Values estimated by a neural network for possibly hypothetical materials (not calculations):

Crystal & Symmetry & System & Method & Remark & (+1/0) level relative to the valence band maximum [eV] \\
\hline
HfSnS3 & Pnma & Cl on S's site & ML-HSE06 & further charges may be stable & 1.66 \\